Crystal	Symmetry	Case	Theory	Remark	Result
Bi2S3	R-3m	S migration by the vacancy mechanism, charge: -2, path: the easiest	ML-r2SCAN+rVV10 on a learned potential's paths	-	diffusion barrier 1.01 eV
SrSnGeSe5	Pna21	at 300 K	ML-r2SCAN+rVV10	-	isotopically pure κph 0.53 W/mK
43Al2O3-35Ga2O3-22Y2O3 glass (mol%)	-	-	ML-r2SCAN+rVV10	a learned potential made the glass	modulus of elasticity in tension 122 GPa
Ni(100)/monolayer phosphorene	-	-	ML-r2SCAN+rVV10 with HSE06 band edges	this method failed a lab check	ΦBn 0.52 eV
LuCrO3	P-1	(1-10) surface, from the bulk band edges	ML-r²SCAN	-	ionization energy 5.38 eV
hexagonal Pd2Si(0001)/rock-salt MgO(100)	-	-	ML-r2SCAN+rVV10 with HSE06 band edges	this method failed a lab check	ΦBn 3.45 eV
K4Au2SbP	Amm2	-	ML-r²SCAN	-	r2SCAN electronic dielectric constant 6.73
Ag(111)/B-terminated aluminium diboride-type ScB2(0001) interface	-	-	ML-r2SCAN+rVV10	this method failed a lab check	ideal work of separation (W_sep) 2.90 J m-2
amorphous Sb85Sr15 oxide	-	-	ML-r²SCAN	a learned potential made the glass	estimated bandgap energy with band tails included 2.53 eV
BaTaC2	Pnma	(101) surface	ML-r²SCAN	-	workfunction 1.83 eV
MgZnZrS4	P4122	(001) surface	ML-r2SCAN+rVV10	-	ionization energy 6.17 eV
amorphous Ta0.6Pr0.4O2.1 on monolayer MoTe2	-	-	ML-r2SCAN with hybrid band edges	a learned potential made the glass; this method failed a lab check; 4f levels left out	conduction-edge offset (Ta0.6Pr0.4O2.1 relative to MoTe2) 1.65 eV
monolayer arsenene on ZrN(100)	-	-	ML-r2SCAN+rVV10 with HSE06 band edges	this method failed a lab check	ΦBn 0.31 eV
CsLi2MnNb2Ni5O16	C2/c	-	ML-r2SCAN+U	-	shear modulus 39.7 GPa
ZrZn	I41/amd	Va_Zn migration, path: the easiest	ML-r2SCAN on a learned potential's paths	-	diffusion barrier 0.62 eV
monoclinic Al2O3(100)/trigonal Sm2O2S(0001) interface	-	-	ML-r2SCAN+rVV10	this method failed a lab check	separation work 1.08 J m-2
KCuP2Se5	P21/c	-	ML-r2SCAN+rVV10	-	estimated bandgap 1.52 eV
AgGeAsS	Pca21	-	ML-r²SCAN	-	estimated bandgap 0.69 eV
amorphous Ta91Pb9 oxide	-	-	ML-r²SCAN	a learned potential made the glass	static relative permittivity εr 19.8
ZnBeSe2	Pna21	point defect Pd_Zn, in the growth regime where the defect forms most readily	ML-r2SCAN with HSE06 band edges	further charges may be stable	defect formation energy at mid-gap 1.21 eV
In0.25Ga0.75As0.375P0.625/Al0.6875Ga0.3125As0.75Sb0.25 heterostructure on a (001) In0.25Al0.75As substrate	-	-	ML-HSE06 + spin-orbit coupling	this method failed a lab check	ΔEc (Al0.6875Ga0.3125As0.75Sb0.25 relative to In0.25Ga0.75As0.375P0.625) 0.38 eV
InGaOSe	P63mc	-	ML-r2SCAN+rVV10	-	B0 45.8 GPa
Na6NCl3	Ibca	interstitial Na, in the growth that favours it most	ML-r2SCAN with HSE06 band edges	further charges may be stable	defect formation energy at mid-gap -0.19 eV
CdNa4S8	R-3m	-	ML-r²SCAN	-	shear modulus 13.6 GPa
Sr(111)/Mo-terminated CuAl2-type Mo2B(001) interface	-	-	ML-r2SCAN+rVV10	this method failed a lab check	ideal work of separation (W_sep) 2.05 J m-2
Pu2S3	Pbca	-	ML-HSE06	-	estimated bandgap 1.32 eV
orthorhombic HfSi2(021)/hexagonal PtSb(10-11) interface	-	-	ML-r2SCAN+rVV10	this method failed a lab check	separation work 2.56 J m-2
Mo6ZnGa3N2	R32	-	ML-r²SCAN	-	B0 229 GPa
ThCr2Si2-type LaPd2As2	-	(102) surface	ML-r²SCAN	-	surface energy per unit area 0.79 J m-2
La2Pt4GeSi3	P-4m2	(001) surface	ML-r²SCAN	-	E_ads(H) from r2SCAN -0.48 eV
Rh3Pt4As4P10	P21/c	-	ML-r²SCAN	-	estimated bandgap 0.00 eV
La(SH)S	P21/m	point defect P_S	ML-r2SCAN+rVV10 with HSE06 band edges	further charges may be stable	(0/-1) defect level above the top of the valence band 1.60 eV